Approximate values from a learned model for materials that may not exist (not simulated directly):

ML-r2SCAN meta-GGA run on Nd2Ni2Cd (P4/mbm) finished: reflectance (λ = 450 nm) = 57.3 %
ML-r2SCAN meta-GGA run on Fe1 Nb1 Pt1 Ta1 V12 (P-62m) finished: reflectance (λ = 450 nm) = 57.8 %
ML-r2SCAN meta-GGA run on Sr2AuZn3 (Fmmm) finished: reflectance (λ = 450 nm) = 62.9 %
ML-r2SCAN meta-GGA run on V2CBi (R3m) finished: reflectance (λ = 450 nm) = 49.6 %
ML-r²SCAN+rVV10 run on As8 La5 Lu3 (R-3m) finished: reflectance (λ = 450 nm) = 34.1 %
ML-r2SCAN meta-GGA run on Bi5 Pt3 Sn1 (P31m) finished: reflectance (λ = 450 nm) = 62.7 %
ML-r2SCAN meta-GGA run on ScMg4Ni15 (P4/mmm) finished: reflectance (λ = 450 nm) = 58.4 %
ML-r2SCAN meta-GGA run on Ag1 Au3 Ba3 (Imm2) finished: reflectance (λ = 450 nm) = 41.9 %